Estimated by a model fitted to DFT

| Formula | Space group | Case | Theory | Binding energy (positive if they attract) (La_Hf(-1) + Re_Hf(-2) → La_Hf–Re_Hf(-3)) [eV] |
|---|---|---|---|---|
| monoclinic HfO2 | P21/c | La on Hf's site next to Re on Hf's site | estimated HSE06 hybrid DFT | -0.09 |